Compound; Symmetry; Case; Theory; Remark; Ionisation energy [eV]
KNa₂GaO₃; P1, no. 1; (11̄0) face, from the bulk band edges; ML-r2SCAN+U; -; 4.04
Ba₃Sc₂HfO₈; P4/mmm, no. 123; (112) face, from the bulk band edges; ML-HSE06 hybrid DFT; -; 4.54
HfOS; P213; (210) surface, from the bulk band edges; ML-r2SCAN meta-GGA; -; 6.84
CsLi₂Sb; Cmcm, no. 63; (001) face, from the bulk band edges; ML-HSE06 hybrid DFT; -; 2.22
NaMg3Zr3BiO12; P3; (0001) surface, from the bulk band edges; ML-r2SCAN meta-GGA; -; 6.10
Al2Te3; Pbca; (001) surface, from the bulk band edges; ML-HSE06 hybrid DFT; -; 5.78
Gd4Bi2Te6Se3; P42mc; (112) surface, from the bulk band edges; ML-r2SCAN+rVV10; -; 4.94
Ca3(TaO4)2; C2/c; (001) surface, from the bulk band edges; ML-HSE06 hybrid DFT; -; 7.47
RbTlCl2; P4/mmm; (101) surface, from the bulk band edges; ML-HSE06 hybrid DFT; -; 5.61
CuCa₂GaS₄; I4̄2m, no. 121; (001) face, from the bulk band edges; ML-r2SCAN meta-GGA; -; 5.61
LaBO₂Te; Cmc2₁, no. 36; (110) face, from the bulk band edges; ML-HSE06 hybrid DFT; -; 4.87
NiAlCr₄S₈; F4̄3m, no. 216; (100) face, from the bulk band edges; ML-HSE06 hybrid DFT; -; 6.23
AsPS; Pnma, no. 62; (100) face, from the bulk band edges; ML-r2SCAN meta-GGA; -; 5.23
Ba₂Ti₆O₁₃; C2/m, no. 12; (100) face, from the bulk band edges; ML-r2SCAN+U; -; 2.99
Rb₂Nd(SO₄)₂·2H₂O; P2₁/c, no. 14; (100) face, from the bulk band edges; ML-HSE06 hybrid DFT; 4f levels left out; 7.34
Ca₂MnMoO₆; P2₁/c, no. 14; (101̄) face, from the bulk band edges; ML-HSE06 hybrid DFT; -; 5.80